Calculated results with some random noise added

{"formula": "alpha-alumina", "sg": "R-3c, no. 167", "case": "O–Ge defect pair (O_i–Ge_Al)", "xc": "approximate HSE06", "E(1-/3-) - E_VBM [eV]": 6.38}